Every entry in this file is a machine-learned estimate of what the listed functional would return, not a calculated or measured result. Some random noise has been added.

The ML-predicted HSE06 incremental binding energy (separate cluster and interstitial minus the combined complex, all neutral) for Si containing an extra S atom between lattice sites attached to the vacancy-dopant cluster S3V is 2.9 eV.
ML-predicted HSE06 | interstitial Ru held at a vacant site bordered by two C in substitutional positions in Si (Fd-3m) | neutral-interstitial binding energy | 3.59 eV
[ML-predicted HSE06] The cumulative binding energy for a vacancy decorated with three P and one Si on adjacent substitutional sites in germanium (remark: all defects neutral) is 4.2 eV.
As for Ge containing one Ta atom in an interstitial position attached to the vacancy-centred Zn4V cluster (remark: all defects neutral), the incremental interstitial binding energy with ML-predicted HSE06 comes out at about 2.8 eV.
Result for Ag on the Ge sublattice and a single F atom replacing Ge side by side in SiGe, ordered as zinc blende (the real alloy is random), ML-predicted HSE06 level, defect binding energy (pair and separate parts all uncharged, positive means bound): 2.1 eV.
The entry for Sr substituting for Si adjacent to Pt occupying one Ge site in SiGe, ordered as zinc blende (the real alloy is random) records the ML-predicted HSE06 binding energy (drop in energy from two distant neutral defects to one neutral pair) as about 1.48 eV.
The ML-predicted HSE06 neutral-pair binding energy (positive when the pair is more stable than its separate neutral parts) for a pair of adjacent defects in Ge (Fd-3m) comprising the Mn_i defect and B occupying one Ge site is 1.80 eV.
Q: What is the ML-predicted HSE06 association energy (energy released on pairing, with all species neutral) for a defect pair in SiGe, ordered as zinc blende (the real alloy is random) with Ca on the Ge sublattice next to an interstitial Zn atom? A: 2.81 eV.
Checked the ML-predicted HSE06 pair binding energy (energy of the isolated neutral defects minus that of the neutral pair) for Ge (Fd-3m) containing substitutional Mg on the Ge site and an interstitial Ta atom as nearest neighbours and got 2.05 eV.
The binding energy (energy released when two neutral defects form a neutral pair) for Cl occupying one Ge site adjacent to the Sr_Ge substitutional defect in germanium, according to ML-predicted HSE06, is about 2.99 eV.
[ML-predicted HSE06] The binding energy (cost of moving the two defects far apart, all species neutral) for a single Na atom replacing Ge adjacent to a single Ca atom replacing Si in SiGe (F-43m) is about 3.02 eV.
Applied to the nearest-neighbour pair of a substitutional vanadium atom and the F-on-Si substitution in Si, ML-predicted HSE06 gives the neutral-pair binding energy as about 2.4 eV.
For the binding energy (drop in energy from two distant neutral defects to one neutral pair) of germanium containing a single Mo interstitial and a substitutional Zr atom as nearest neighbours, ML-predicted HSE06 yields 2.1 eV.
ML-predicted HSE06 predicts the capture energy (drop in energy on adding one neutral interstitial to the neutral cluster) for interstitial Nb added to a vacancy with one Bi on neighbouring lattice sites in Si (Fd-3m) to be about 2.82 eV.
If you need the trap binding energy (last interstitial only, all species neutral, positive if trapped) for the complex formed when interstitial Au joins a vacancy decorated with one As on adjacent substitutional sites in germanium, ML-predicted HSE06 gives 4.06 eV.
Q: What is the ML-predicted HSE06 total vacancy-dopant binding energy for the dopant-decorated vacancy Sn2Sb2V in Ge (Fd-3m) (remark: all defects neutral)? A: 4.02 eV.
The ML-predicted HSE06 binding energy for one In atom in place of a host Ge atom and interstitial Li side by side in SiGe (remark: all defects neutral) is 1.1 eV.
Turning to a single Mg4V defect in silicon after capturing the H_i defect (remark: all defects neutral), the ML-predicted HSE06 interstitial trapping energy amounts to 2.9 eV.
